None of the values below was calculated or measured; each is a machine-learned estimate of what the named method would yield. Some random noise has been added.

If you need the work of separation (relaxed separated slabs minus the joined interface, per unit area, with the impurity on its preferred side) for the CuAu (101)/TaSi2 (11-21) (C40 structure) interface after the addition of fluorine at a coverage of 0.61 ML (remark: not checked against measurements), estimated DFT (r2SCAN) gives about 0.0 J/m².
The entry for chromium in an interstitial position paired with carbon in an interstitial position in diamond cubic silicon (Fd-3m, #227) records the estimated hybrid DFT (HSE06) binding energy (positive if they attract) (between neutral defects) as 1.25 eV.
If you need the separation energy per unit area (after relaxation, impurity kept on the side that minimizes the energy) for Rh (111)/HfO2 (001) (tetragonal zirconia structure) with 2.6 atoms of nitrogen per square nanometre between film and substrate (remark: this method failed a lab check: a work of adhesion's change between two substrates), estimated r²SCAN+rVV10 gives about 1.39 J/m².
For the complex binding energy (neutral pair from neutral constituents, energy released on pairing) of the Be–Na complex (Be_Zn–Na_i) in zinc-blende ZnTe, estimated hybrid DFT (HSE06) yields about 0.40 eV.
In this work, the work of separation after relaxation for Ni (111) in contact with HfSiO4 (100) (zircon structure) across an interface containing 3.8e14 zirconium atoms per square centimetre (remark: not checked against measurements) at the estimated DFT (r2SCAN) level is 0.7 J/m².
For the magnesium-on-Si substitution where NbPtSi (relaxed from COD 1522281) meets Si (001) (remark: an idealized interface), the estimated DFT (r2SCAN) interfacial segregation energy is -3.2 eV.
In the case of an interface holding 7.3 atoms of boron per square nanometre between TiN (001) and WSi2 (001) (molybdenum disilicide structure) (remark: not checked against measurements), the interfacial work of separation from estimated DFT (r2SCAN) is 1.11 J/m².
The work of separation after relaxation that estimated r²SCAN+rVV10 assigns to the Au (111)/V-terminated SrVO3 (001) (cubic perovskite structure) boundary decorated with 1.00 ML of sulfur (remark: this method has passed no lab check, and failed one on pairs that react) is 1.1 J/m².
Estimated relaxed adhesion energy (work per area to split the interface, minimized over which surface keeps the impurity) for the In (101)/Mo-terminated Mo2B (001) (CuAl2 structure) stack with chromium at 5.4 atoms per nm² between the layers (remark: not checked against measurements) (estimated DFT (r2SCAN)): 2.6 J/m².
The table lists the estimated hybrid DFT (HSE06) binding energy E_b (positive means attraction) for neutral pair from neutral constituents for a pair made of the Al interstitial and the Ru interstitial in h-BN as 2.9 eV.
Based on estimated DFT (r2SCAN), the work of adhesion (energy per area to part the interface into relaxed surfaces, leaving the impurity where the energy is lower) for the Ca (111)/Al-terminated Ti2AlC (0001) (211 MAX structure) boundary decorated with 4.1 atoms/nm² of fluorine (remark: not checked against measurements) is estimated at 1.3 J/m².
Within the estimated hybrid DFT (HSE06) approximation, the pairing energy (> 0 is attractive) for neutral pair from neutral constituents for the complex formed by a chlorine interstitial defect and a zirconium interstitial defect in hexagonal La2O3 takes the value 4.23 eV.
For the In (101)/Ta-terminated Ta2N (0001) (ε-Fe2N structure) interface with 0.85 ML of boron (remark: this method has passed no lab check, and failed one on pairs that react), the estimated r²SCAN+rVV10 work of separation (relaxed separated slabs minus the joined interface, per unit area, with the impurity on its preferred side) is 2.2 J/m².
The estimated r²SCAN+rVV10 number for the film-substrate work of separation (including relaxation, with the impurity remaining on the surface where it is more stable) of a layer of Zn (0001) on a substrate of Al-terminated Ti2AlC (0001) (211 MAX structure) with 14.2 atoms/nm² of carbon sandwiched between them (remark: this method has passed no lab check, and failed one on pairs that react) is 0.7 J/m².
